Estimated by a model fitted to DFT

surrogate HSE06 run on θ-Al2O3 (C2/m), N on O's site next to Nb on Al's site finished: binding energy (positive if they attract) (N_O(-1) + Nb_Al(0) → N_O–Nb_Al(-1)) = 0.32 eV
ML-estimated HSE06 run on β-Ga2O3, vacancy of O next to interstitial Na finished: pair binding energy for a Fermi level at the conduction band's bottom = 0.16 eV
estimated HSE06 run on beta-SiC, interstitial Cu adjacent to the Sb_Si substitutional defect finished: binding energy (Fermi level at the conduction band's bottom) = 0.65 eV
ML-HSE06 run on bulk hexagonal BN, Li on the B sublattice adjacent to S occupying one N site finished: binding energy (positive if they attract) (Li_B(-1) + S_N(+1) → Li_B–S_N(0)) = 2.7 eV
ML-estimated HSE06 run on zinc-blende BAs, Cl on As's site next to interstitial Cu finished: binding energy (positive if they attract) (between neutral defects) = 1.17 eV
estimated HSE06 run on wurtzite GaN, Mn_i-Ni_i complex finished: binding energy (positive if they attract) (Mn_i(+1) + Ni_i(+1) → Mn_i–Ni_i(+2)) = 0.2 eV
ML-predicted HSE06 run on silicon, Ge on Si's site next to interstitial Mn finished: association energy for Ge_Si(0) + Mn_i(0) → Ge_Si–Mn_i(0) = 0.02 eV
ML-HSE06 run on monoclinic ZrO2, Be at an interstitial site paired with Mg substituting for Zr at nearest-neighbour distance finished: energy released by the reaction Mg_Zr(-2) + Be_i(0) → Mg_Zr–Be_i(-2) = 0.51 eV
ML-estimated HSE06 run on C (Fd-3m), nearest-neighbor pair of interstitial Mn and N substituting for C finished: binding energy for E_F pinned at the conduction band's bottom = 2.78 eV
ML-predicted HSE06 run on HfO2 (Pca21), single As atom replacing O immediately neighbouring Sr on the Hf sublattice finished: stabilization energy of the pair in As_O(-1) + Sr_Hf(-2) → As_O–Sr_Hf(-3) = -0.28 eV
ML-HSE06 run on molybdenite (MoS2) (P63/mmc), nearest-neighbor pair of substitutional Ta on the Mo sublattice and Lu at a Mo site finished: binding energy (positive if they attract) (Lu_Mo(-1) + Ta_Mo(-1) + h⁺ → Lu_Mo–Ta_Mo(-1)) = -0.12 eV
ML-predicted HSE06 run on wurtzite AlN (P63mc), Cl atom at an interstitial site beside a Li atom occupying an Al site finished: equilibrium binding energy at mid-gap = 2.45 eV
ML-HSE06 run on 2H-WSe2 (P63/mmc), As substituting for Se immediately neighbouring the Ti_W substitutional defect finished: Fermi-level-dependent binding energy at the valence band's top = 0.2 eV
ML-estimated HSE06 run on crystalline InGaZnO4, with Ga and Zn ordered in rows, I on the O site paired with an Y_Zn substitution finished: binding energy (positive if they attract) (Fermi level at the valence band's top) = -0.72 eV
ML-estimated HSE06 run on rutile (TiO2), complex of C at an O site and S substituting for O finished: complex binding energy, C_O(0) + S_O(0) → C_O–S_O(0) = 0.79 eV
ML-predicted HSE06 run on cubic GaAs, one Re atom in place of a host Ga atom paired with N on the As sublattice at nearest-neighbour distance finished: binding energy evaluated at the valence band's top = -0.05 eV